A fitted model's guesses for possibly hypothetical materials (not simulated directly)

amorphous In9Te91 was studied in ML-r2SCAN with HSE06's shift (remark: a learned potential made the glass; this method failed a lab check), where its predicted Tauc-plot optical bandgap equals 0.5 eV.
cubic BeS(111)B grown on cubic KZnF₃(110), fit 2 was studied in ML-r2SCAN+rVV10 (remark: this method failed a lab check), where its ideal work of separation (W_sep) equals 1.1 J m⁻².
Ca_Al in AlN [P6₃mc, No. 186] was studied in ML-PBE0 (remark: further charges may be stable), where its E(0/-) - E_VBM equals 1.3 eV.
a La contact to ZnO(0001) was studied in ML-DFT (r2SCAN), where its interface energy per unit area equals -7.1 J m⁻².
Within ML-hybrid DFT (HSE06), the cubic double perovskite Sr₂InSbO₆ (110) surface (from the bulk band edges) is found to have an ionization energy of 7.5 eV.
Within ML-r2SCAN+rVV10, melt-quenched amorphous In₂₆S₁₆Se₃₄Zr₂₄ (remark: a learned potential made the glass) is found to have a mass per unit volume of 5.4 g cm⁻³.
melt-quenched amorphous Al₀.₇₆Nb₀.₂₄O₁.₇₄ was studied in ML-r2SCAN+rVV10 (remark: a learned potential made the glass), where its mass per unit volume equals 3.7 g cm⁻³.
Tb_Cd in Mg₃CdSe₄ [P-43m, No. 215] was studied in an ML model of the study of a defect (r2SCAN+rVV10, against HSE06's band edges, with one trapped carrier's self-interaction removed) (remark: further charges may be stable), where its defect formation energy (DFE) with E_F at the center of the band gap, under defect-favoring growth conditions equals 0.6 eV.
CuTaRe2O5 [Pm] was studied in ML-r2SCAN+U, where its formation energy from the elements equals -1.7 eV atom⁻¹.
Mn on Zr's site in BaZrS3 [Pnma] (in the growth that favours it most) was studied in ML-r2SCAN+rVV10 with HSE06 band edges (remark: further charges may be stable), where its E_form (E_F at midgap) equals 0.8 eV.
Within ML-r2SCAN+rVV10 with HSE06 band edges, the α-Al(111)/stannite Cu₂CdGeTe₄(001) interface (remark: this method failed a lab check) is found to have an n-type Schottky barrier of 0.1 eV.
In₃O₃N [R3m, No. 160] (temperature: 300) was studied in ML-DFT (r2SCAN), where its isotropic average of the lattice thermal conductivity tensor at 300 K without isotopic disorder (phonon Boltzmann equation, r2SCAN meta-GGA) equals 8 W/m-K.